{"formula": "Ba2MgAs2", "sg": "Cmc21", "case": "potassium substitutional on barium (K_Ba)", "xc": "ML-hybrid DFT (HSE06)", "remark": "further charges may be stable", "trap depth Ec − Et (0/-) [eV]": 1.46}
{"formula": "CsErSe2", "sg": "R-3m", "case": "at 300 K", "xc": "ML-r2SCAN+rVV10", "median mean free path of heat carriers [nm]": 18.2}
{"formula": "elpasolite Cs2NaSmCl6", "xc": "ML-r2SCAN+SOC", "conduction-band spin splitting [meV]": 0.0}
{"formula": "La2OBr3", "sg": "C2/m", "xc": "ML-r2SCAN+SOC", "conduction-band spin splitting [meV]": 0.0}
{"formula": "Sm3Co2Ge4", "sg": "P-1", "xc": "ML-DFT (r2SCAN)", "intensity reflection coefficient at 450 nm [%]": 44.1}
{"formula": "ZnScTi(PO4)3", "sg": "R3c", "xc": "ML-r2SCAN+U", "F_vib including zero-point energy at 50 K [meV per atom]": 90.7}
{"formula": "Ag5PtNi2", "sg": "P1", "xc": "ML-DFT (r2SCAN)", "daylight transmittance of a 10 nm film [%]": 27.9}
{"formula": "Sr15Y5Al16", "sg": "C2/m", "xc": "ML-DFT (r2SCAN)", "SOC-corrected formation energy [eV atom⁻¹]": -0.29}
{"formula": "Co3Rh4", "sg": "P21/m", "xc": "ML-DFT (r2SCAN)", "interband contribution to ε2 at 1 eV": 64}
{"formula": "FeRh5N", "sg": "Cmmm", "xc": "ML-DFT (r2SCAN)", "absolute spin polarisation at the Fermi level [%]": 0.4}
{"formula": "MgNb2AlGaP", "sg": "P1", "xc": "ML-DFT (r2SCAN)", "second-order elastic constant C13 [GPa]": 71}
{"formula": "LaGd2Ga2Ge2", "sg": "Immm", "xc": "ML-DFT (r2SCAN)", "bare intraband plasma frequency ħω_p [eV]": 2.87}
{"formula": "CaReN3(100)", "sg": "C2/c", "case": "from the bulk band edges", "xc": "ML-DFT (r2SCAN)", "EA [eV]": 2.66}
{"formula": "LaTaAu", "sg": "C2/c", "xc": "ML-DFT (r2SCAN)", "bulk resistivity times mean free path along the axis where the product is largest [×10⁻¹⁶ Ω m²]": 30.6}
{"formula": "In2RhCu", "sg": "Fm-3m", "xc": "ML-DFT (r2SCAN)", "predicted energy gap including spin-orbit interaction [eV]": 0.00}
{"formula": "Rb2SrW2O8", "sg": "R-3m", "xc": "ML-hybrid DFT (HSE06)", "predicted energy gap including spin-orbit interaction [eV]": 6.52}
{"formula": "Zr2CdSiO7", "sg": "R-3", "xc": "ML-r2SCAN+rVV10", "mdh* [m_0]": 7.7}
{"formula": "Sr6P3As", "sg": "R-3", "xc": "ML-r2SCAN and r2SCAN+rVV10", "refractive index": 2.41}
{"formula": "SnPd6Ag", "sg": "P4/mmm", "xc": "ML-DFT (r2SCAN)", "lowest-energy plasmon [eV]": 16.3}
{"formula": "Rb2LaNb2O7Cl", "sg": "P4/mmm", "xc": "ML-DFT (r2SCAN)", "mean LO phonon frequency ωLO [meV]": 53.9}
{"formula": "NaSbF6(10-14)", "sg": "R-3", "xc": "ML-DFT (r2SCAN)", "energy of occupied surface states above the valence band maximum [eV]": 0.547}
{"formula": "K8Zr2Si", "sg": "Cm", "xc": "ML-DFT (r2SCAN)", "crystallographic density Dx [g cm⁻³]": 1.59}
{"formula": "P4/mbm Nb3Si2(110) on R-3m Ba3P2O8(0001)", "xc": "ML-r2SCAN+rVV10", "interface dipole potential step ΔV [eV]": 3.92}
{"formula": "glassy In17.8Ge11.1Al4.4Sn3.7O63", "xc": "ML-r2SCAN+rVV10", "remark": "a learned potential made the glass", "mean nearest-neighbour bond distance [angstrom]": 2.019}